{"formula": "Pd(001) on top of Y2SiO5(−111) (X2 oxyorthosilicate structure)", "xc": "ML-r2SCAN+rVV10 with HSE06 band edges", "n-SBH [eV]": 3.60}
{"formula": "Ba2Pt3CuZn4", "sg": "#115", "xc": "ML-r2SCAN meta-GGA", "plasma frequency [eV]": 3.99}